Machine-learning estimates for real and hypothetical materials (not calculations):

According to ML-r²SCAN with HSE06 band edges, c-BN(001) with a Ta2Si overlayer (remark: this method failed a lab check) has a hole barrier of 2.74 eV.